# Neural-network predictions for real and hypothetical materials

We ran ML-r²SCAN+rVV10 on the (0 0 1) surface of ordered CeSb0.8As0.2 [I4/mmm] and found that its work function is 3.50 eV.

We ran ML-DFT (r2SCAN) on RaZnP2O7 [P-1] and found that its hole mass is 6.9 m_e.

When the (2 2 1) surface of Zr6SiBi [Pm-3] is calculated with ML-DFT (r2SCAN), the work function is 3.41 eV.

We ran ML-DFT (r2SCAN) on the (1 0 0) surface of BiAg8O4 [Ibam] and found that its work function is 4.86 eV.

When the Pb(111)–Ta3N5(011) interface is calculated with ML-r²SCAN+rVV10 (remark: this method failed a lab check), the work of separation is 0.63 J/m².

When the point defect Mg_i in CdAg2GeS4 [Pm] is calculated with an ML model of the study of a defect (r²SCAN+rVV10, against HSE06's band edges) (remark: further charges may be stable), the defect's formation energy in mid-gap, under the growth that favours it is 1.64 eV.

When the (1 0 0) surface of InAuAs [P213] is calculated with an ML model of the study of adsorption in HSE06 (starting from r²SCAN+rVV10's structures), the adsorption energy of S by HSE06 is -0.03 eV.

When C7H7N5 [P21/c] is calculated with ML-hybrid DFT (HSE06), the electronic permittivity is 2.91.

We ran ML-r²SCAN with HSE06 band edges on the point defect As_Si in La2Si2O7 [C2/m] (in the growth that favours it most) (remark: further charges may be stable) and found that its formation energy with Fermi level in mid gap is 1.02 eV.

When FeCoSnGe [F-43m] is calculated with ML-r²SCAN, from the Fermi surface, the mean plasma frequency is 4.33 eV.

We ran ML-r²SCAN+D3 on amorphous As25Si16Se16S43 (remark: a learned potential made the glass) and found that its estimated gap without tail states is 2.22 eV.

When V3Al5Be4O16 [Pmn21] (at 300 K) is calculated with ML-r²SCAN+U, the isotopically pure lattice thermal conductivity is 18.8 W/(m K).